{"compound": "Co2AlB2", "space_group": "Cmmm", "system": "neutral Co vacancy, Co-rich", "method": "ML-DFT-r2SCAN", "defect formation energy (no ionic relaxation) [eV]": 1.49}
{"compound": "ZnYMn2O5", "space_group": "P4/mmm, no. 123", "system": "point defect V_Zn⁰, in the zinc-rich limit", "method": "ML-r2SCAN+U", "defect formation energy (no ionic relaxation) [eV]": 3.15}
{"compound": "CuIn(LaO3)F2", "space_group": "P63/m, no. 176", "system": "point defect V_La⁰, in the lanthanum-rich limit", "method": "ML-DFT-r2SCAN", "defect formation energy (no ionic relaxation) [eV]": 15.6}
{"compound": "Mg3B6C8", "space_group": "P21/c, no. 14", "system": "point defect V_Mg⁰, in the magnesium-rich limit", "method": "ML-DFT-r2SCAN", "defect formation energy (no ionic relaxation) [eV]": 3.62}
{"compound": "Y3GaC", "space_group": "Pm-3m, no. 221", "system": "point defect V_Y⁰, in the yttrium-rich limit", "method": "ML-DFT-r2SCAN", "defect formation energy (no ionic relaxation) [eV]": 4.65}
{"compound": "BaSn(NbO4)2", "space_group": "C2/m, no. 12", "system": "point defect V_Nb⁰, in the niobium-rich limit", "method": "ML-DFT-r2SCAN", "defect formation energy (no ionic relaxation) [eV]": 19.4}
{"compound": "Te3Sb4", "space_group": "R-3, no. 148", "system": "point defect V_Te⁰, in the tellurium-rich limit", "method": "ML-DFT-r2SCAN", "defect formation energy (no ionic relaxation) [eV]": 1.93}
{"compound": "SmPt4B4", "space_group": "P42/n, no. 86", "system": "point defect V_Sm⁰, in the samarium-rich limit", "method": "ML-DFT-r2SCAN", "defect formation energy (no ionic relaxation) [eV]": 4.46}